La<sub>2</sub>Mg<sub>15</sub>B<sub>3</sub>N<sub>15</sub>(110) surface in Fdd2, from the bulk band edges by ML-r²SCAN => IP 3.53 eV